# Machine-learning estimates for real and hypothetical materials (not calculations)

P-3m1 Ag2F(10-10)/F-43m AlSb(100) by ML-r2SCAN+rVV10 (remark: this method failed a lab check) => W_sep 2.11 J/m2
P4/mmm MnIr(110) on P-3m1 CaMg2Bi2(10-11) by ML-r2SCAN+rVV10 (remark: this method failed a lab check) => W_sep 1.98 J/m2
P-3m1 NiTe2(0001)/Ia-3 In2O3(110) by ML-r2SCAN+rVV10 (remark: this method failed a lab check) => W_sep 0.69 J/m2
P42/mmc PtS(001)/I4/mmm NbPd3(001) by ML-r2SCAN+rVV10 (remark: this method failed a lab check) => W_sep 3.21 J/m2
Fm-3m Na2O(110)/Pnma YScO3(100) by ML-r2SCAN+rVV10 (remark: this method failed a lab check) => W_sep 1.51 J/m2
F-43m GaP(100)/P4/nmm LaSF(001) by ML-r2SCAN+rVV10 (remark: this method failed a lab check) => W_sep 0.92 J/m2
I41/amd ScVO4(110) on P42/mnm SnO2(100) by ML-r2SCAN+rVV10 (remark: this method failed a lab check) => W_sep 1.65 J/m2
Pm-3m RuAl(110)/Pm-3m SrTl(111) by ML-r2SCAN+rVV10 (remark: this method failed a lab check) => W_sep 2.24 J/m2
I41/amd HfSiO4(101)/P-43m Cu3NbS4(110) by ML-r2SCAN+rVV10 (remark: this method failed a lab check) => W_sep 1.03 J/m2
I41/a SrMoO4(001)/Pm-3m HoTl(110) by ML-r2SCAN+rVV10 (remark: this method failed a lab check) => W_sep 1.55 J/m2
P-4m2 AlGaAs2(112) [zincblende (110)] on Pm-3m YZn(110) by ML-r2SCAN+rVV10 (remark: this method failed a lab check) => W_sep 2.13 J/m2
I-42d CuGaSe2(101)/Pm-3m CsAu(110) by ML-r2SCAN+rVV10 (remark: this method failed a lab check) => W_sep 0.69 J/m2